# Machine-learning estimates

## Ba2Sb2Te3Pd6Au (space group No. 187)
ML-r2SCAN+rVV10 results
cohesive energy with SOC: 4.1 eV/atom